Estimates, from a fitted model

ML-estimated band gap energy [electronvolts]:
Ca₄LaSm₃O₁₀ = 5.18
NdPS = 1.31
Ho₀.₅Sc₀.₅AgZnAs₂ = 0.44
SrHf0.45Sn0.55O3 = 4.51
Tb₁.₇₃Fe₀.₂₇O₃ = 2.84
Mn0.94Zn0.06O = 3.80
CsGe₀.₉₆Mn₀.₀₄Br₃ = 2.33
CsLaSnS₄ = 2.95
MgS₂O₄ = 4.94
hexagonal BP₀.₂₅As₀.₇₅ (P6₃/mmc) = 1.88
Sb3Co0.9Ru0.1 = 0.23
orthorhombic Rb₂TeS₂ (Cmc2₁) = 1.83
CsAg4Cl5 = 3.36
K2Zr6O13 = 5.12
Co2NF = 2.10
BiI₀.₂Br₀.₈ = 0.24